Estimates for ideal, clean interfaces

ML-predicted r2SCAN+rVV10 gives a C2/m Nb₆C₅(021)/P6₃/mmc Os(0001) stack a work of separation (WoS) of 4.02 J/m2. ML-predicted r2SCAN+rVV10 predicts that a P6̄m2 MoP(101̄1)/Pmmn TaNi₃(001) stack has a work of separation (WoS) of 4.67 J/m2.